Sb(CH$_3$)(N$_3$)$_2$ (P$\bar{1}$, no. 2) | ML-r²SCAN shifted to the HSE06 gap | refractive-index anisotropy at 589 nm: 0.47
Al$_3$CrFeO$_6$ (P4/mmm, no. 123) | ML-r²SCAN shifted to the HSE06 gap | predicted absorption onset energy minus bandgap: 0.547 eV